{"formula": "TaB on InGaAs2(001)", "xc": "ML-r²SCAN", "interface energy [J/m²]": 1.89}
{"formula": "SrTeSe2", "sg": "Pm", "case": "I on the Se site", "xc": "ML-DD-RSH-CAM", "remark": "further charges may be stable", "transition level above valence band (+1/0) [eV]": 1.00}
{"formula": "Yb3Be2Ga9", "sg": "Immm", "case": "(011) face", "xc": "ML-r²SCAN", "work function [eV]": 4.03}
{"formula": "NaAgF6", "sg": "P-1", "xc": "ML-r²SCAN", "remark": "without LO-TO splitting", "highest zone-center phonon [cm-1]": 628}
{"formula": "Mg2Ge2AsP3", "sg": "C2", "case": "Mg migration by the interstitial mechanism, charge: 2, path: the easiest", "xc": "ML-r2SCAN on a learned potential's paths", "migration barrier [eV]": 0.51}
{"formula": "Cu2ZnSiTe2Se2", "sg": "C2", "case": "C on the Te site", "xc": "an ML model of the study of a defect (r2SCAN, against HSE06's band edges)", "remark": "further charges may be stable", "defect's formation energy in mid-gap, under the growth that favours it [eV]": 3.31}
{"formula": "Ba2MgGa4Si3", "sg": "P-4m2", "xc": "ML-r²SCAN", "formation energy [eV/atom]": -0.35}
{"formula": "CsSiON", "sg": "Pca21", "xc": "ML-r²SCAN", "formation energy [eV/atom]": -1.81}
{"formula": "NaZn4As3", "sg": "R-3m", "xc": "ML-HSE", "estimated band gap [eV]": 0.64}
{"formula": "Cs3VTe3S", "sg": "Pnma", "case": "evaluated at temperature T = 300 K", "xc": "ML-r2SCAN+rVV10", "isotopically pure lattice thermal conductivity [W/(m K)]": 0.273}
{"formula": "La2Ga4As3P", "sg": "P-4m2", "xc": "ML-r²SCAN", "estimated band gap [eV]": 0.00}
{"formula": "amorphous (In2O3)0.527(SnO2)0.26(MgO)0.214", "xc": "ML-r2SCAN+rVV10", "remark": "a learned potential made the glass", "formation energy [eV/atom]": -1.90}
{"formula": "amorphous (B2O3)0.56(Al2O3)0.44", "xc": "ML-r2SCAN+rVV10", "remark": "a learned potential made the glass", "Young's modulus [GPa]": 75}
{"formula": "HfTi2Nb3", "sg": "Cmmm", "case": "(151) surface", "xc": "ML-GGA-PBEsol", "work function [eV]": 4.08}
{"formula": "BaMgOS", "sg": "P212121", "xc": "ML-r²SCAN", "hole mass [m_e]": 2.20}
{"formula": "Cu2BeSiTe3Se", "sg": "Cm", "xc": "ML-r2SCAN+rVV10", "electron effective mass [m_e]": 0.38}
{"formula": "a-SiO2/a-HfO2 (oxide layer: 50% Gd + 50% Sr)", "xc": "ML-r²SCAN", "remark": "a learned potential made the glass; this method failed a lab check; the HfO2 is largely crystalline", "threshold shift [V]": -0.859}
{"formula": "YAsP4", "sg": "P21/m", "case": "(100) face", "xc": "ML-RPBE", "adsorption energy of N by RPBE [eV]": 0.65}
{"formula": "PbTiO3/Sr0.5Ca0.5Zr0.75Ti0.25O3 interface on Sr0.5Ca0.5Zr0.75Ti0.25O3(001)", "xc": "an ML model of a dielectric-dependent hybrid+SOC", "remark": "this method failed a lab check", "electron barrier from the first layer into the second [eV]": 1.04}
{"formula": "CdSSe (81.25% Se)/In0.125Ga0.875As0.8125P0.1875 interface on GaSb(110)", "xc": "ML-HSE06+SOC", "remark": "this method failed a lab check", "hole barrier from the first layer into the second [eV]": -1.07}
{"formula": "La on c-BN(001)", "xc": "ML-r²SCAN", "interface energy [J/m²]": 1.87}
{"formula": "amorphous Si0.67Ba0.25Al0.08O0.452N0.839", "xc": "ML-r2SCAN with HSE06's shift", "remark": "a learned potential made the glass; this method failed a lab check", "estimated Tauc gap [eV]": 4.18}
{"formula": "tetragonal TaAs(001)/fluorite CaF2(111)", "xc": "ML-r2SCAN+rVV10 with HSE06 band edges", "remark": "this method failed a lab check", "electron barrier [eV]": 2.21}
{"formula": "CdZn3S4", "sg": "P-43m", "case": "S self-interstitial", "xc": "ML-r2SCAN with HSE06 band edges", "remark": "further charges may be stable", "transition level above valence band (0/-1) [eV]": 2.49}